Output of a DFT surrogate for possibly hypothetical materials (not simulated directly).

Task: estimate the ML-r2SCAN result for PuIn4 (Imma).
Answer: bare plasma frequency ωpl 2.6 eV

Q: What does ML-r2SCAN give for Sc9ZrGa2 (P4/mmm)?
A: The bare plasma frequency ωpl is 1.9 eV.

Q: What does ML-r2SCAN give for Ba2Pd4AgIn3 (P-4m2)?
A: The bare plasma frequency ωpl is 4.2 eV.

Q: What does ML-r2SCAN give for Ca2ZnAl2 (Immm)?
A: The bare plasma frequency ωpl is 4.4 eV.

Task: estimate the ML-r2SCAN+U result for YCu3Ti4O12 (Im-3).
Answer: bare plasma frequency ωpl 1.4 eV

Task: estimate the ML-r2SCAN result for TePd3Al (Cmcm).
Answer: bare plasma frequency ωpl 4.1 eV

Q: What does ML-r2SCAN give for Mg33InNi21Pd7 (R-3m)?
A: The bare plasma frequency ωpl is 3.9 eV.

Q: What does ML-r2SCAN give for CaNi3Pd9 (C2/m)?
A: The bare plasma frequency ωpl is 3.7 eV.

Q: What does ML-r2SCAN give for Y2WMoB8 (Pmc2_1)?
A: The bare plasma frequency ωpl is 1.7 eV.

Q: What does ML-r2SCAN, from the Fermi surface give for Nb2S3Ru2 (R-3m)?
A: The average plasma frequency ωp is 3.1 eV.

Task: estimate the ML-r2SCAN result for Hf2Ti2SnAsC2 (P1).
Answer: bare plasma frequency ωpl 3.4 eV

Task: estimate the ML-r2SCAN result for ZrVB2 (Amm2).
Answer: Drude plasma frequency calculated with r2SCAN 3.5 eV

Q: What does ML-r2SCAN give for Zr4Mn3MoRh6 (P2/m)?
A: The bare plasma frequency ωpl is 2.8 eV.

Task: estimate the ML-r2SCAN result for NbSiAgSe2S2 (P4/mmm).
Answer: Drude plasma frequency calculated with r2SCAN 2.1 eV

Q: What does ML-r2SCAN give for ordered Ca0.75Sr0.25Pd2 (R3m)?
A: The bare plasma frequency ωpl is 3.5 eV.

Task: estimate the ML-r2SCAN result for Ba2AuZn4Ga3 (P-4m2).
Answer: bare plasma frequency ωpl 4.3 eV

Q: What does ML-r2SCAN give for CrIr2 (Cmcm)?
A: The bare plasma frequency ωpl is 4.1 eV.

Task: estimate the ML-r2SCAN result for Pd3Sn2Al (C2).
Answer: bare plasma frequency ωpl 4.4 eV

Task: estimate the ML-r2SCAN result for Pd6TiIn (P4/mmm).
Answer: bare plasma frequency ωpl 3.6 eV

Q: What does ML-r2SCAN give for AuSn5 (Cmmm)?
A: The bare plasma frequency ωpl is 8.1 eV.

Task: estimate the ML-r2SCAN result for Ca4NiAg5 (P4/mmm).
Answer: bare plasma frequency ωpl 5.0 eV

Q: What does ML-r2SCAN give for Nb4BiSiC2 (P-6m2)?
A: The bare plasma frequency ωpl is 4.5 eV.

Task: estimate the ML-r2SCAN result for LaMnN3 (P6_3/mmc).
Answer: bare plasma frequency ωpl 2.5 eV

Q: What does ML-r2SCAN give for Nb10Ga3Sn3 (Fmm2)?
A: The bare plasma frequency ωpl is 2.6 eV.

Q: What does ML-r2SCAN give for Mg4Ga3SiNi24 (P4/mmm)?
A: The bare plasma frequency ωpl is 3.5 eV.

Q: What does ML-r2SCAN give for EuPdMn (Pnma)?
A: The bare plasma frequency ωpl is 2.1 eV.

Q: What does ML-r2SCAN give for Cd2Co3Sn (Cmmm)?
A: The bare plasma frequency ωpl is 3.6 eV.

Q: What does ML-r2SCAN give for CaMg7Zn5 (Imm2)?
A: The bare plasma frequency ωpl is 5.2 eV.

Q: What does ML-r2SCAN give for Ag6Zn5Ga (Cmmm)?
A: The bare plasma frequency ωpl is 8.2 eV.

Q: What does ML-r2SCAN give for U4Be12Zn3Au3 (P2)?
A: The bare plasma frequency ωpl is 1.8 eV.

Q: What does ML-r2SCAN give for Ni2PdSb (Pmmn)?
A: The bare plasma frequency ωpl is 5.3 eV.

Task: estimate the ML-r2SCAN result for Sr3Mg2Sn4 (C2/m).
Answer: bare plasma frequency ωpl 1.7 eV